Surrogate-model predictions

[estimated r²SCAN+rVV10] Mo₃Si (100) grown on LiOH (001) (remark: this method failed a lab check: work of separation): work per unit area to separate the interface into two free surfaces = 0.9 J/m2
[estimated r²SCAN+rVV10] Co₂Si (101) grown on YMg (110): work per unit area to separate the interface into two free surfaces = 3.5 J/m2
[estimated r²SCAN+rVV10] BaGeF₆ (112̄0) grown on SiO₂ (101) [I4̄2d]: work per unit area to separate the interface into two free surfaces = 1 J/m2
[estimated r²SCAN+rVV10] Mo (110) grown on FeNi₃ (110): work per unit area to separate the interface into two free surfaces = 5.3 J/m2
[estimated r²SCAN+rVV10] V₃Sb (100) grown on Ni (110): work per unit area to separate the interface into two free surfaces = 4.6 J/m2
[estimated r²SCAN+rVV10] P6/mmm YB2(11-20) on Fm-3m Al(111): work per unit area to separate the interface into two free surfaces = 2.3 J/m2
[estimated r²SCAN+rVV10] SrAg₅ (0001) grown on LiCoO₂ (0001) (remark: this method failed a lab check: work of separation): work per unit area to separate the interface into two free surfaces = 1.2 J/m2
[estimated r²SCAN+rVV10] MoB (001) grown on Ta₂Ni (211): work per unit area to separate the interface into two free surfaces = 5.4 J/m2
[estimated r²SCAN+rVV10] CuZn (110) on rock salt-type HfC (110) (remark: this method has passed no lab check, and failed one on pairs that react): reversible work per unit area to separate the interface into two free surfaces = 3.5 J/m2
[estimated r²SCAN+rVV10] K₂S (110) grown on Cs₂ZrCl₆ (110): work per unit area to separate the interface into two free surfaces = 0.2 J/m2
[estimated r²SCAN+rVV10] Co₂B (110) grown on TiN (100): work per unit area to separate the interface into two free surfaces = 2.9 J/m2
[estimated r²SCAN+rVV10] Ir(001) on VSi2(11−21) (C40 structure) (remark: this method has passed no lab check, and failed one on pairs that react): reversible work per unit area to separate the interface into two free surfaces = 5.1 J/m2
[estimated r²SCAN+rVV10] Sn (100) grown on ThCl₄ (101) (remark: this method failed a lab check: work of separation): work per unit area to separate the interface into two free surfaces = 0.2 J/m2
[estimated r²SCAN+rVV10] Mo₂GaC (0001) grown on Cu₂CdGeS₄ (110) (remark: this method failed a lab check: work of separation): work per unit area to separate the interface into two free surfaces = 2.8 J/m2
[estimated r²SCAN+rVV10] Pb (111) grown on BaAgSb (0001) (remark: this method failed a lab check: work of separation): work per unit area to separate the interface into two free surfaces = 0.8 J/m2
[estimated r²SCAN+rVV10] AlB2-type YSi₂ (101̄0) grown on LaTe (100): work per unit area to separate the interface into two free surfaces = 1.3 J/m2